Machine-learning estimates, not calculations

estimated r²SCAN+rVV10 run on I4/mmm VNi3(112) on Pbcm TlF(001) (remark: this method failed a lab check: work of separation) finished: work of separation = 1.14 J/m²
estimated r²SCAN+rVV10 run on TaSi2(0001) (P6_422)/SmSI(0001) (R-3m) junction (remark: this method failed a lab check: work of separation) finished: work of separation = 0.77 J/m²
estimated r²SCAN+rVV10 run on Fe3Si(110) (Fm-3m)/Pb(110) (Fm-3m) junction finished: work of separation = 1.88 J/m²
estimated r²SCAN+rVV10 run on P63/mmc Tc(0001) on R-3 YI3(0001) (remark: this method failed a lab check: work of separation) finished: work of separation = 0.55 J/m²
estimated r²SCAN+rVV10 run on Li(110) (Im-3m)/LiNbO2(0001) (P6_3/mmc) junction (remark: this method failed a lab check: work of separation) finished: work of separation = 1.01 J/m²
estimated r²SCAN+rVV10 run on ErMg(111) (Pm-3m)/Er(0001) (P6_3/mmc) junction finished: work of separation = 2.34 J/m²
estimated r²SCAN+rVV10 run on Sb(0001) (R-3m)/Ba2PbO4(001) (I4/mmm) junction (remark: this method failed a lab check: work of separation) finished: work of separation = 0.51 J/m²
estimated r²SCAN+rVV10 run on Fm-3m SnF3(111) on P63/mmc MoTe2(0001) finished: work of separation = 0.17 J/m²
estimated r²SCAN+rVV10 run on Cu(111) on Nb-ended Nb2AlC(0001) (211 MAX structure) (remark: this method has passed no lab check, and failed one on pairs that react) finished: work of separation = 4.28 J/m²
estimated r²SCAN+rVV10 run on Fm-3m TaC(100) on Pm-3m TbZn(110) finished: work of separation = 2.33 J/m²
estimated r²SCAN+rVV10 run on Fm-3m ErSb(100) on Fd-3m LaNi2(110) finished: work of separation = 1.91 J/m²
estimated r²SCAN+rVV10 run on NaHF2(01-12) (R-3m)/HfO2(001) (Pbca) junction finished: work of separation = 1.44 J/m²